Machine-learning estimates, not calculations

According to ML-HSE06, an O self-interstitial neighboring an interstitial N atom in m-ZrO$_2$ has a pairing energy (neutral defects, > 0 is attractive) of 1.22 eV.